a film of hexagonal CuS(0001) on trigonal Ti3O(0001) was studied in ML-r2SCAN+rVV10 (remark: this method failed a lab check), where its work of interfacial separation equals 4.66 J/m².